ML-r²SCAN+rVV10 gives Bi2PtRuZr2(100) (I-42d, no. 122) (from the bulk band edges) an ionisation energy of 4.17 eV. ML-r²SCAN predicts that Cl2La2O7TiW(121) (P42/m, no. 84) (from the bulk band edges) has an ionisation energy of 7.44 eV.